# Estimates from a network trained on simulations for materials that may not exist

ML-r2SCAN meta-GGA run on crystalline Zn electrode on SiO₂ (remark: a learned potential made the glass; this method failed a lab check) finished: EWF = 4.16 eV
ML-HSE06 hybrid DFT run on Hf₁₂Sn₂MnSiO₃₂ (C2) finished: predicted band gap = 3.39 eV
ML-r2SCAN meta-GGA run on Ba2ScAlO5 (P21/m), (10-1) surface finished: surface energy = 1.02 J m-2
ML-r2SCAN+rVV10 with HSE06 band edges run on Rb₂Se₂ (P6̄2m), Sb_Se center (remark: further charges may be stable) finished: (0/−1) CTL above the VBM = 1.67 eV
ML-r2SCAN+rVV10 run on monolayer GaS on Ir(110) finished: unrelaxed interfacial cleavage energy = 1.43 J m-2
ML-r2SCAN+rVV10 with HSE06 band edges run on rock-salt KF(100)/antifluorite Na₂Te(110) interface finished: valence-band offset (KF minus Na₂Te) = -4.43 eV
ML-r2SCAN+rVV10 with HSE06 band edges run on monolayer HfSe₂ on a ZrN(100) electrode (remark: this method failed a lab check) finished: electron injection barrier = 0.13 eV
ML-r2SCAN meta-GGA run on Y2RhIrGe2 (P-6) finished: ω_p = 3.21 eV
ML-r2SCAN meta-GGA run on Rb₂ZrSn₃O₉ (P6₃/m) finished: electronic contribution to the dielectric constant from r2SCAN = 3.29
ML-r2SCAN with HSE06's shift run on amorphous As36P32Te32 (remark: a learned potential made the glass; this method failed a lab check) finished: predicted E_g (Tauc) = 0.61 eV
ML-r2SCAN meta-GGA run on amorphous 55.7TiO₂·35ZrO₂·9.3La₂O₃ (remark: a learned potential made the glass) finished: low-frequency dielectric constant = 26.5
ML-r2SCAN meta-GGA run on CoFe₇ (P6̄m2) (remark: without LO-TO splitting) finished: highest optical phonon frequency at Γ = 294 cm⁻¹
ML-r2SCAN meta-GGA run on UO(TiO₄) (Pnma) finished: modulus of rigidity (G) = 44.6 GPa
ML-DFT (PBEsol) run on Ba₆Co₄S₃O₉ (P1̄) finished: bulk modulus K = 74 GPa
ML-r2SCAN+rVV10 run on K₁₄Nb₇O₁₅F₃₇ (Cmcm) finished: bulk modulus K = 28.0 GPa
ML-r2SCAN meta-GGA run on Ti₃Ir/AlGaAs₂(001) interface finished: γ_int = 0.21 J m-2
ML-r2SCAN+rVV10 with HSE06 band edges run on orthorhombic V₂B₃(010)/δ-ZnCl₂(010) interface (remark: this method failed a lab check) finished: electron injection barrier = 1.40 eV
ML-r2SCAN meta-GGA run on amorphous Ge62As18Te20 (remark: a learned potential made the glass) finished: low-frequency dielectric constant = 25.4
ML-r2SCAN+rVV10 run on monolayer BiOBr on Pd(100) finished: unrelaxed interfacial cleavage energy = 0.80 J m-2
ML-r2SCAN meta-GGA run on Ge2NbO5N (P21/c) finished: modulus of rigidity (G) = 54 GPa
ML-r2SCAN+rVV10 run on amorphous Al56Zr39Si5 oxynitride with 40% N (remark: a learned potential made the glass) finished: Young's modulus = 160 GPa
ML-r2SCAN meta-GGA run on Sr₂GeO₅ (P2₁/c), calculated at 300 K finished: lattice thermal conductivity κ_l in the absence of isotopic disorder = 1.46 W/(m·K)
ML-r2SCAN meta-GGA run on Cd₅(BiO₃)₃F (Cm) finished: hole effective mass = 3.4 mₑ
an ML model of a dielectric-dependent hybrid + spin-orbit coupling run on KTaO₃/SrZr₀.₂₅Sn₀.₇₅O₃ heterojunction, (001) orientation, at the in-plane lattice constant of LaAl₀.₇₅Lu₀.₂₅O₃ (remark: this method failed a lab check) finished: valence-band offset (KTaO₃ minus SrZr₀.₂₅Sn₀.₇₅O₃) = 0.38 eV
ML-r2SCAN with HSE06 band edges run on C₁₃H₈BrN₃O (P1̄), Co_C center, at the chemical potential limit most favorable to the defect (remark: further charges may be stable) finished: energy of defect formation with the Fermi level at the gap centre = 2.93 eV
ML-r2SCAN meta-GGA run on Rh₂TaSi (I4/mmm) finished: ω_p = 4.28 eV
ML-r2SCAN+rVV10 run on amorphous Si72B28 at 2.442 g/cm³ (remark: a learned potential made the glass) finished: Young's modulus = 140 GPa
ML-r2SCAN+rVV10 run on (1 1 2) Ba₉Lu₂S₁₂ surface (C2/m), from the bulk band edges finished: VBM depth below vacuum = 4.63 eV
ML-r2SCAN meta-GGA run on GaNbO4 (I41/a) finished: conduction-band effective mass = 2.00 mₑ
ML-r2SCAN meta-GGA run on Ti₆Fe₈Be₁₅ (R3m) finished: heat of formation = -0.19 eV/atom
ML-r2SCAN meta-GGA run on (0 1 0) PtAu₇Zn₄ surface (P1̄) finished: surface energy = 0.92 J m-2
ML-r2SCAN with HSE06 band edges run on Zr₃SiO₈ (I4̄2m), Sc_Zr center (remark: further charges may be stable) finished: (+1/0) CTL above the VBM = 0.70 eV